Estimated by a model fitted to DFT

According to ML-predicted r2SCAN+rVV10, HfGeO4(001) [I41/a] with a SiC2N4(100) [Pn-3m] overlayer has a work of separation of 1.19 J/m². At the ML-predicted r2SCAN+rVV10 level, SrS(100) [Fm-3m] with a BAs(100) [F-43m] overlayer shows a work of separation of 0.37 J/m². At the ML-predicted r2SCAN+rVV10 level, Pt2B(0001) [P63/mmc] with a PrB6(111) [Pm-3m] overlayer shows a work of separation of 2.92 J/m². At the ML-predicted r2SCAN+rVV10 level, I41/amd ScPO4(110) on Fm-3m KCl(100) shows a work of separation of 0.24 J/m². According to ML-predicted r2SCAN+rVV10, P21/c Co2Al9(101) on P63/mmc CaIn2P2(0001) (remark: this method failed a lab check: work of separation) has a work of separation of 1.83 J/m². According to ML-predicted r2SCAN+rVV10, CaPdF6(01-12) [R-3] with a Si3N4(10-10) [P63/m] overlayer has a work of separation of 2.31 J/m². At the ML-predicted r2SCAN+rVV10 level, TiAl(001) [P4/mmm] with a ZrSi2(021) [Cmcm] overlayer shows a work of separation of 3.9 J/m². At the ML-predicted r2SCAN+rVV10 level, Mg(0001) [P63/mmc] with a V3Ge(110) [Pm-3n] overlayer shows a work of separation of 2.33 J/m². According to ML-predicted r2SCAN+rVV10, Cu2ZnSiS4(010) [Pmn21] with a CoGe(110) [C2/m] overlayer (remark: this method failed a lab check: work of separation) has a work of separation of 1.22 J/m². At the ML-predicted r2SCAN+rVV10 level, SnF3(100) [Fm-3m] with a CuAlTe2(001) [I-42d] overlayer shows a work of separation of 1.14 J/m². According to ML-predicted r2SCAN+rVV10, HgF2(111) [Fm-3m] with a CrO2(110) [P42/mnm] overlayer (remark: this method failed a lab check: work of separation) has a work of separation of 1.53 J/m². At the ML-predicted r2SCAN+rVV10 level, Fm-3m PbSe(100) on P6322 BaAl2O4(0001) shows a work of separation of 1.03 J/m².